Estimated by a model fitted to DFT

| Crystal | Space group | System | Method | Remark | Result |
|---|---|---|---|---|---|
| 4H-SiC | - | pair made of antisite C on the Si sublattice and Ag substituting for Si | estimated HSE06 | shallow levels aren't counted | donor ionization energy (+/0) 2.97 eV |
| hexagonal BN | - | pair made of Si substituting for B and C substituting for B | ML-predicted HSE06 | shallow levels aren't counted | double donor level (2+/+) below Ec 3.31 eV |
| monoclinic ZrO2 | #14 | pair made of Co in an interstitial position and Sr substituting for Zr | ML-estimated HSE06 | shallow levels aren't counted | acceptor level (0/-) below Ec 2.1 eV |
| InGaZnO4 | #10 | pair made of a missing Zn atom and antisite Zn on the Ga sublattice, alloy with ordered site occupancy | ML-predicted HSE06 | shallow levels aren't counted | donor ionization energy (+/0) 2.22 eV |
| AlN | - | pair made of La substituting for Al and In substituting for Al | ML-predicted HSE06 | shallow levels aren't counted | donor ionization energy (+/0) 5.05 eV |